These calculated values have been blurred a little, so none is exact

Task: estimate the approximate HSE06 result for the Si_Y-H_i pair in cubic Y2O3 in Ia-3.
Answer: thermodynamic +2/0 level above the valence band 3.78 eV

Task: estimate the approximate HSE06 result for Ta on the Hf site paired with substitutional Y on the Zr sublattice in HfZrO4 in Pc (an ordered alloy).
Answer: transition level below conduction band (+1/0) 4.76 eV

Q: What does approximate r2SCAN give for Co_i in charge state +2 in GeO2 in P42/mnm (rutile, unpaired electrons: 1) (remark: By the program's test, r2SCAN's top is a crossing of two electronic states, and not a smooth saddle; If the spin changes on the way, to 3 unpaired electrons, the barrier in r2SCAN could be as low as 0.66 eV; If the spin changes on the way, to 3 unpaired electrons, the barrier in HSE06 could be as low as 0.41 eV)?
A: The hopping barrier for long-range diffusion (along [0 0 1]) is 1.35 eV.

Task: estimate the approximate HSE06 result for the Sc_Hf substitutional defect directly beside Mg on the Hf sublattice in monoclinic HfO2.
Answer: fixed-charge binding energy (q = -1) 0.02 eV

Q: What does approximate HSE06 give for the 1NN complex of the V_Al defect with Ge occupying one Al site in corundum (Al2O3) (remark: Ge_Al–v_Al can rearrange into a lower defect; v_Al can rearrange into a lower defect)?
A: The binding energy for all-neutral constituents is 4.74 eV.

Task: estimate the approximate HSE06 result for Cu at an interstitial site paired with N at a site normally held by O at nearest-neighbour distance in α-quartz SiO2.
Answer: complex binding energy for total charge +2 1.19 eV

Task: estimate the approximate HSE06 result for a complex of substitutional S on the O site and the Be_Ga substitutional defect at nearest-neighbour separation in β-Ga2O3.
Answer: fixed-charge binding energy (q = -1) 0.31 eV

Q: What does approximate HSE06 give for substitutional sulfur on the nitrogen sublattice in wurtzite AlN (remark: at or just beyond a band edge in HSE06)?
A: The 0/-1 level, VBM-referenced is 5.84 eV.